Formula	Space group	Functional	Result
Ca2HfZr2O8	C2	ML-r2SCAN meta-GGA	Poisson ratio 0.32
Li2Fe4O7	P-31m	ML-r²SCAN+U	net spin moment 0.00 Bohr magnetons per atom